formula, symmetry, case, method, remark, result
tetragonal Sn (110)/rhombohedral Bi2GeTe4 (0001) junction, -, -, ML-r2SCAN+rVV10, this method failed a lab check, ideal work of separation 0.40 J m-2
Zr2CoPd, #12, -, ML-r2SCAN meta-GGA, -, bare plasma frequency ωpl 2.75 eV
KGa3Cu3F14, Cm, -, ML-r2SCAN meta-GGA, -, estimated electronic band gap 0.00 eV
Y5Sn3 on β-Ga2O3(010), -, -, ML-r2SCAN with HSE06 band edges, this method failed a lab check, n-type SBH 0.12 eV
NiPdS2Br2, P2/m, (001) surface, ML-r2SCAN+rVV10, -, surface energy per unit area 0.16 J m-2
Zn2SnSiSb4, I-4, Si vacancy, ML-r2SCAN with HSE06 band edges, further charges may be stable, (+/0) CTL above the VBM 0.01 eV
CaGa2O4, Imma, "Ca migration by the vacancy mechanism, charge: 2, path: the easiest", ML-r2SCAN on a learned potential's paths, -, diffusion barrier 1.03 eV
SrB2Se6, #64, "B-on-Sr antisite (B_Sr), in the growth that favours it most", ML-r2SCAN+rVV10 with HSE06 band edges, further charges may be stable, ΔHf (EF = E_VBM + Eg/2) 2.04 eV